Approximate values: calculated results with some random noise added.

Note that the approximate r2SCAN+rVV10 with HSE06 band edges conduction band step from the substrate to the film for I-42m Cu2CdGeTe4(001) on Pa-3 MgSe2(100) is -1.51 eV.
With exchange and correlation described by approximate r2SCAN+rVV10 with HSE06 band edges, the conduction band step from the substrate to the film for Pnma SrSnO3(010) on top of I4/m Ba2CaWO6(001) is -0.31 eV.
Approximate r2SCAN+rVV10 with HSE06 band edges puts the conduction band step from the substrate to the film for C222_1 BaNb2O6(021) on top of Fd-3m Si(100) at 0.0 eV.
Estimated conduction band step from the substrate to the film for P3121 Se(10-10) on Fm-3m Xe(111) (approximate r2SCAN+rVV10 with HSE06 band edges): -2.77 eV.
For I41/amd Mg2NF(001) on Fm-3m NaI(100), approximate r2SCAN+rVV10 with HSE06 band edges gives the conduction band step from the substrate to the film as 0.65 eV.
Method: approximate r2SCAN+rVV10 with HSE06 band edges; property: conduction band step from the substrate to the film; structure: R3m BaTiO3(11-20) on top of P4_12_12 MgAs4(100); value: about -1.59 eV.
For the conduction band step from the substrate to the film of Pmn2_1 Cu2CdSiS4(110) on top of P3_121 Se(10-10), approximate r2SCAN+rVV10 with HSE06 band edges yields about 0.85 eV.
In approximate r2SCAN+rVV10 with HSE06 band edges, the conduction band step from the substrate to the film associated with Ia-3 Y2O3(110) on top of Pca2_1 ZrO2(110) is -0.59 eV.
Based on approximate r2SCAN+rVV10 with HSE06 band edges, the conduction band step from the substrate to the film for R-3m NaHoS2(10-14) on top of I-42d ZnSiAs2(110) (remark: 4f levels left out) is estimated at 0.6 eV.
The entry for P2_1/c Ba3As14(010) on top of I-42d AgAlSe2(110) records the approximate r2SCAN+rVV10 with HSE06 band edges conduction band step from the substrate to the film as 0.0 eV.
Density functional theory with approximate r2SCAN+rVV10 with HSE06 band edges puts the conduction band step from the substrate to the film for I4mm Pb2ZrTiO6(110) [perovskite (100)] on top of P2_1/c ZnAs2(100) at 2.26 eV.
For reference, the approximate r2SCAN+rVV10 with HSE06 band edges conduction band step from the substrate to the film for P6_3mc AlN(10-10) on top of Fm-3m ScN(100) is about 3.12 eV.
At the approximate r2SCAN+rVV10 with HSE06 band edges level, the conduction band step from the substrate to the film for Pna21 LiB3O5(100) on R-3c RhF3(01-12) is about 3.7 eV.
Result for P63/mmc Al5C3N(0001) on I-42d SiO2(110), approximate r2SCAN+rVV10 with HSE06 band edges level, conduction band step from the substrate to the film: about -2.73 eV.
